Machine-learning estimates

Calculations on amorphous Si0.87Y0.13O1.336N0.399 with ML-r2SCAN+rVV10 (remark: a learned potential made the glass) yield a formation energy of -2.57 eV/atom.

Calculations on Cu51Fe16Zr10B23 glass (at.%) with ML-r2SCAN meta-GGA (remark: a learned potential made the glass) yield a formation energy of -0.02 eV/atom.

With ML-r2SCAN+rVV10, we obtain for amorphous Bi92Nb8 oxide (remark: a learned potential made the glass) a formation energy of -1.46 eV/atom.

With ML-r2SCAN+rVV10, we obtain for amorphous Si57K30Na13 oxide (remark: a learned potential made the glass) a formation energy of -2.76 eV/atom.

Calculations on amorphous Bi66W34 oxide with ML-r2SCAN+rVV10 (remark: a learned potential made the glass) yield a formation energy of -1.78 eV/atom.

Calculations on amorphous Si67Zr25B8 oxide with ML-r2SCAN+rVV10 (remark: a learned potential made the glass) yield a formation energy of -3.08 eV/atom.

Calculations on amorphous Hf83Ta10Ti7 oxide with ML-r2SCAN+rVV10 (remark: a learned potential made the glass) yield a formation energy of -3.63 eV/atom.

Calculations on amorphous (Al2O3)0.653(MgO)0.347 with ML-r2SCAN+rVV10 (remark: a learned potential made the glass) yield a formation energy of -3.18 eV/atom.

Calculations on amorphous Si65Al29Ag6 oxide with ML-r2SCAN+rVV10 (remark: a learned potential made the glass) yield a formation energy of -2.94 eV/atom.

Calculations on amorphous Te70As30 with ML-r2SCAN+rVV10 (remark: a learned potential made the glass) yield a formation energy of 0.13 eV/atom.

With ML-r2SCAN+rVV10, we obtain for amorphous Al2O3–Bi2O3 (84 mol% Al2O3, 16 mol% Bi2O3) (remark: a learned potential made the glass) a formation energy of -2.93 eV/atom.

With ML-r2SCAN+rVV10, we obtain for amorphous Si62Ge33B5 oxide (remark: a learned potential made the glass) a formation energy of -2.53 eV/atom.

Calculations on amorphous Al50Si50 (ρ = 2.299 g/cm³) with ML-r2SCAN+rVV10 (remark: a learned potential made the glass) yield a formation energy of 0.18 eV/atom.

With ML-r2SCAN meta-GGA, we obtain for amorphous Fe44B33La23 (remark: a learned potential made the glass) a formation energy of -0.01 eV/atom.

Calculations on amorphous Ga4Te80Se16 with ML-r2SCAN+rVV10 (remark: a learned potential made the glass) yield a formation energy of 0.07 eV/atom.

With ML-r2SCAN+rVV10, we obtain for amorphous Al66Lu21Si10B3 oxide (remark: a learned potential made the glass) a formation energy of -3.30 eV/atom.

Calculations on amorphous Lu57Ge30Mg13 oxide with ML-r2SCAN+rVV10 (remark: a learned potential made the glass) yield a formation energy of -3.01 eV/atom.

With ML-r2SCAN+rVV10, we obtain for non-crystalline Ca36.6Ba7.3Al4.9O51.2 (remark: a learned potential made the glass) a formation energy of -3.02 eV/atom.

With ML-r2SCAN+rVV10, we obtain for amorphous (Al2O3)0.29(ZnO)0.568(SnO2)0.142 (remark: a learned potential made the glass) a formation energy of -2.38 eV/atom.

Calculations on amorphous (HfO2)0.974(Y2O3)0.026 with ML-r2SCAN+rVV10 (remark: a learned potential made the glass) yield a formation energy of -3.74 eV/atom.

With ML-r2SCAN+rVV10, we obtain for amorphous Sn53Ge47 oxide (remark: a learned potential made the glass) a formation energy of -1.68 eV/atom.

Calculations on amorphous In49Zn30Se21 oxide with ML-r2SCAN+rVV10 (remark: a learned potential made the glass) yield a formation energy of -1.67 eV/atom.

Calculations on amorphous Zr52Al37B11 oxide with ML-r2SCAN+rVV10 (remark: a learned potential made the glass) yield a formation energy of -3.39 eV/atom.

Calculations on amorphous As17Te43Se40 (at.%) with ML-r2SCAN+rVV10 (remark: a learned potential made the glass) yield a formation energy of 0.07 eV/atom.